Output of a DFT surrogate for known or invented materials (not first-principles results)

With ML-r²SCAN, we obtain for melt-quenched amorphous Co0.83Fe0.06B0.11 (remark: a learned potential made the glass) a density of 8.54 g/cm³.